amorphous Si74Al26 oxynitride with 38% N; ML-r2SCAN+rVV10 (remark: a learned potential made the glass); Young's modulus 149 GPa